Surrogate-model predictions for materials that may not exist.

SmOs₄N₄ in No. 86 by ML-r2SCAN (remark: 4f levels left out) → estimated bandgap energy 0.00 eV
YCuRhSi₂ in No. 119 by ML-r2SCAN → estimated bandgap energy 0.00 eV
La₅Pb₂Sb₂ in No. 64 by ML-r2SCAN → estimated bandgap energy 0.00 eV
TmRhSi₃ in No. 107 by ML-r2SCAN (remark: 4f levels left out) → estimated bandgap energy 0.00 eV